Surrogate-model predictions for possibly hypothetical materials.

ML-r2SCAN predicts that Cs2LiTiNbO6 (P3) (at T = 300 K) has a lattice thermal conductivity κ_l in the c direction of 1.11 W/(m K).
ML-r2SCAN gives RhAu2Ga6 (C2/m) an interband imaginary permittivity ε″ at 0.5 eV of 65.
ML-r2SCAN+rVV10 predicts that ordered Cs0.75K4Rb0.25Bi4 (Fm-3m) has a Debye temp. of 130 K.
ML-r2SCAN predicts that Ti2MoTh6Ni3 (R3m) has a DOS spin polarization at E_F of -1 %.